README: all listed values are machine-learned estimates of what the stated method would give and should not be cited as calculations or measurements. Some random noise has been added.

If ML-estimated HSE06 hybrid DFT is used for the Li–As complex (Li(i)–As(B)) in hexagonal boron nitride, the resulting association energy for neutral defects (isolated defects minus complex) is 2.3 eV.
The ML-estimated HSE06 hybrid DFT value of the association energy (energy released on pairing) for neutral defects for selenium substituting for sulfur paired with the ruthenium interstitial (Se<sub>S</sub>–Ru<sub>i</sub>) in molybdenite (MoS<sub>2</sub>) (P6<sub>3</sub>/mmc) is 0.13 eV.
The entry for Bi on O's site next to N on O's site in α-quartz SiO2 (P3221) records the ML-estimated HSE06 hybrid DFT E<sub>b</sub> (neutral pair from neutral constituents, positive means attraction) as about 1.7 eV.
According to ML-estimated HSE06 hybrid DFT, the Eb for neutral pair from neutral constituents (energy cost of separating the pair) for the Cr–B complex (Crᵢ–Bᵢ) in InP equals about 2.5 eV.
Going by ML-estimated HSE06 hybrid DFT, the binding energy (positive if they attract) (between neutral defects) for Co_Ga–Al_Ga in GaP (gallium phosphide) should be 0.58 eV.
The ML-estimated HSE06 hybrid DFT prediction for the pairing energy for neutral defects (isolated defects minus complex) of a silicon–carbon defect pair (Si_S–C_i) in 2H-WS2 is 1.1 eV.
In the case of the chlorine-antimony pair (Cl_N–Sb_Al) in AlN, the pair binding energy (isolated defects minus complex) for neutral defects from ML-estimated HSE06 hybrid DFT is 0.4 eV.
For the binding energy (positive if bound) for neutral pair from neutral constituents of a Te–H defect pair (TeO–HO) in rutile germanium oxide (No. 136), ML-estimated HSE06 hybrid DFT yields about 0.78 eV.
For a pair made of arsenic on the oxygen site and phosphorus on the oxygen site in hexagonal lanthanum oxide (P-3m1), the binding energy (positive if they attract) (between neutral defects) expected from ML-estimated HSE06 hybrid DFT is about 0.83 eV.
